ML-r²SCAN+rVV10 predicts that H$_{16}$C$_{14}$Se$_5$N$_8$O$_{12}$ (P-1) has a m$_h$ of 6.7 m₀.
ML-hybrid DFT (HSE06) predicts that Dy$_2$CN$_3$F (Cmmm) (remark: 4f levels left out) has a predicted bandgap of 2.92 eV.
ML-DD-RSH-CAM predicts that Ru on F's site in Na3Ag3W2O6F6 (R-3) (remark: further charges may be stable) has an E(0/-) - E$_{VBM}$ of 3.42 eV.
ML-DFT (r2SCAN) gives BaSi6Te (R3c) an electronic contribution to the dielectric constant of 11.8.
ML-r²SCAN+U gives ZrFeO$_3$(0001) surface (R-3) an ionization potential (IP) of 4.45 eV.
ML-r²SCAN+U predicts that RaMn(BO3)2 (R-3) has a bulk modulus B$_0$ of 112 GPa.
ML-r²SCAN+rVV10 gives P63/mmc NiSb(0001) on P63/mmc WB2(0001) (remark: this method failed a lab check) a W$_{sep}$ of 4.40 J/m².
ML-r²SCAN+rVV10 gives a two-layer TaMnTe$_3$ slab (remark: this method failed a lab check) a work of separation W$_{sep}$ of 0.327 J/m².
an ML model of the study of adsorption in HSE06+D4 (starting from r²SCAN's structures) gives Y$_6$Te$_2$S(011) surface (P2$_1$/c) an adsorption energy of hydrogen from HSE06 with the D4 dispersion correction of -1.36 eV.
ML-DFT (r2SCAN) gives In$_2$Pt$_5$Sc(114) surface (I4/mmm) a γ$_{surf}$ of 1.35 J/m².
ML-r²SCAN+rVV10 with HSE06 band edges predicts that RuAl(110) bonded to rhombohedral oxyfluoride-structured YOF(0001) has a Schottky barrier Φ$_n$ of 3.03 eV.
ML-r²SCAN+rVV10 predicts that Sr(111) bonded to orthorhombic perovskite-structured YAlO$_3$(100) (remark: this method failed a lab check) has a W$_{sep}$ of 1.09 J/m².
ML-r²SCAN+rVV10 gives Zn$_4$As$_2$Se (C2) a conduction-band effective mass of 0.113 m₀.
ML-r²SCAN+rVV10 gives chalcopyrite SnMgP$_2$(101) surface (from the bulk band edges) an ionization potential (IP) of 4.91 eV.
ML-HSE06 on a learned potential's paths gives Te migration by the interstitial mechanism in Nb2Te4O13 (P-1) (charge: 3, path: the easiest) a barrier height for migration of 0.83 eV.
ML-DD-r²SCANH with spin-orbit coupling predicts that Po$_{21}$PdPt$_2$O$_{48}$ (P2$_1$2$_1$2$_1$) has a predicted bandgap of 2.57 eV.